Machine-learning estimates, not calculations

[surrogate HSE06 hybrid DFT] monoclinic hafnium(IV) oxide (space group P2₁/c), Mn_Hf–C_O pair: complex binding energy ((C_O–Mn_Hf)³⁺ from C_O⁴⁺ + Mn_Hf⁻, isolated defects minus complex) = 2.97 eV